Surrogate-model predictions

crystal  functional  remark  work of separation [J/m²]
tetragonal Nb5Te4 (110)/cubic potassium (100)  estimated r²SCAN+rVV10  -  0.54
P4/nmm CuMnAs(001) on Im-3m Mo(110)  estimated r²SCAN+rVV10  -  4.28
rhombohedral BBO (11-20)/trigonal SrZn2P2 (0001)  estimated r²SCAN+rVV10  -  0.74
Fm-3m Fe3Al(100) on Pm-3m NbIr3(110)  estimated r²SCAN+rVV10  -  5.67
orthorhombic SRO (010)/cubic manganese selenide (100)  estimated r²SCAN+rVV10  this method failed a lab check: work of separation  1.98
orthorhombic Cu3Sn (001)/orthorhombic bismuth indate (100)  estimated r²SCAN+rVV10  this method failed a lab check: work of separation  1.06
tetragonal germanium dioxide (110)/orthorhombic InGaN2 (010) [wurtzite (10-10)]  estimated r²SCAN+rVV10  -  0.92
tetragonal magnesium silicon arsenide (101)/cubic indium arsenide (100)  estimated r²SCAN+rVV10  -  1.18
cubic Cu3Au (100)/hexagonal molybdenum disulfide (0001)  estimated r²SCAN+rVV10  this method failed a lab check: work of separation  1.38
Fm-3m LaS(100) on P42/ncm AuI(001)  estimated r²SCAN+rVV10  this method failed a lab check: work of separation  0.69
tetragonal zirconium monosulfide (001)/orthorhombic iron diphosphide (101)  estimated r²SCAN+rVV10  this method failed a lab check: work of separation  1.58
trigonal Zr5Te6 (11-20)/titanium disilicide (001) [Cmcm]  estimated r²SCAN+rVV10  -  1.78